{"formula": "amorphous Zr37La26Ni22Mg15 oxide", "xc": "ML-r2SCAN+rVV10", "remark": "a learned potential made the glass", "Young's modulus [GPa]": 110}
{"formula": "amorphous Mo–Ge–N (25 at.% Mo, 51 at.% Ge and 24 at.% N)", "xc": "ML-r2SCAN meta-GGA", "remark": "a learned potential made the glass; the modulus is about 15% above a fully relaxed glass's", "Young's modulus [GPa]": 105}
{"formula": "amorphous Hf60Al16Ga16W8 oxide", "xc": "ML-r2SCAN+rVV10", "remark": "a learned potential made the glass", "Young's modulus [GPa]": 128}
{"formula": "amorphous Ni38Al34La28 oxide", "xc": "ML-r2SCAN+rVV10", "remark": "a learned potential made the glass", "Young's modulus [GPa]": 95}
{"formula": "amorphous W–Ir–B (41 at.% W, 8 at.% Ir and 51 at.% B)", "xc": "ML-r2SCAN meta-GGA", "remark": "a learned potential made the glass; the modulus is about 15% above a fully relaxed glass's", "Young's modulus [GPa]": 281}
{"formula": "amorphous Ge–As–Se (28 at.% Ge, 28 at.% As and 44 at.% Se)", "xc": "ML-r2SCAN+rVV10", "remark": "a learned potential made the glass", "Young's modulus [GPa]": 23.7}
{"formula": "amorphous Ta53Hf47 oxynitride with 40% N", "xc": "ML-r2SCAN+rVV10", "remark": "a learned potential made the glass", "Young's modulus [GPa]": 152}
{"formula": "amorphous Hf55Al32Si13 oxide", "xc": "ML-r2SCAN+rVV10", "remark": "a learned potential made the glass", "Young's modulus [GPa]": 140}
{"formula": "WNb glass (atomic ratio W:Nb = 75:25)", "xc": "ML-r2SCAN meta-GGA", "remark": "a learned potential made the glass; the modulus is about 15% above a fully relaxed glass's", "Young's modulus [GPa]": 194}
{"formula": "amorphous TiLaTaOx (Ti:La:Ta = 66:30:4)", "xc": "ML-r2SCAN+rVV10", "remark": "a learned potential made the glass", "Young's modulus [GPa]": 105}
{"formula": "amorphous LaYPOx (La:Y:P = 64:27:9)", "xc": "ML-r2SCAN+rVV10", "remark": "a learned potential made the glass", "Young's modulus [GPa]": 83}
{"formula": "amorphous TiZrSrOx (Ti:Zr:Sr = 50:29:21)", "xc": "ML-r2SCAN+rVV10", "remark": "a learned potential made the glass", "Young's modulus [GPa]": 103}
{"formula": "amorphous PbMgYOx (Pb:Mg:Y = 51:36:13)", "xc": "ML-r2SCAN+rVV10", "remark": "a learned potential made the glass", "Young's modulus [GPa]": 51.2}
{"formula": "amorphous Ag19Zr19Se62", "xc": "ML-r2SCAN+rVV10", "remark": "a learned potential made the glass", "Young's modulus [GPa]": 37.4}
{"formula": "amorphous W82Si18 oxynitride with 36% N", "xc": "ML-r2SCAN+rVV10", "remark": "a learned potential made the glass", "Young's modulus [GPa]": 89}
{"formula": "amorphous Co–Si–C–H (8 at.% Co, 26 at.% Si, 18 at.% C and 48 at.% H, 2.296 g/cc)", "xc": "ML-r2SCAN+rVV10", "remark": "a learned potential made the glass", "Young's modulus [GPa]": 134}